compound	symmetry	case	method	remark	result
amorphous As27Sn4Se69	-	-	ML-r²SCAN with HSE06's shift	a learned potential made the glass; this method failed a lab check	predicted Tauc gap energy ET 1.49 eV
TaN(100)/single-layer phosphorene contact	-	-	ML-r²SCAN+rVV10 with HSE06 band edges	this method failed a lab check	n-type Schottky barrier 0.36 eV
Au1 Br1 O2 Sr1	Cmcm	V_Br	ML-r²SCAN with HSE06 band edges	further charges may be stable	acceptor ionization energy (0/−) 2.90 eV
Cl1 Ni1 O3 Sr2	P4/nmm	-	ML-r²SCAN+U	-	E_f -2.35 eV per atom
β-(Al0.75In0.25)2O3–β-Ga2O3 heterointerface, pseudomorphic on β-Al1.5In0.5O3(001)	-	-	an ML model of a dielectric-dependent hybrid with spin–orbit coupling	this method failed a lab check	ΔEc (β-Ga2O3 relative to β-Al1.5In0.5O3) -0.80 eV
B21O24P5	P312	-	ML-r²SCAN, quasi-harmonic to first order	-	r²SCAN orientation-averaged coefficient of linear thermal expansion at 300 K 3.3 ppm/K
dibarium titanate (Ba2TiO4)	C2	-	ML-DFT-r2SCAN	-	electronic contribution to the dielectric constant 3.82
In1 Ir1 Pd1 Zn1	F-43m	(100) surface	ML-r²SCAN+rVV10	-	surface energy per unit area 1.87 J/m2
Rh1 Ru4 V5	P4/mmm	-	ML-DFT-r2SCAN	-	E_f -0.29 eV per atom
gallium-indium-germanium-tellurium glass (39 at.% Ga, 5 at.% In, 29 at.% Ge and 27 at.% Te)	-	-	ML-DFT-r2SCAN	a learned potential made the glass	DC dielectric constant 21.1
BaSrGdNbO6	F-43m	(110) surface	ML-DFT-r2SCAN	-	surface energy per unit area 1.14 J/m2
Ti3Ga3PtAlGe4	R3m	(0001) surface	ML-RPBE	-	energy of sulfur adsorption with the revised Perdew–Burke–Ernzerhof (RPBE) functional -0.65 eV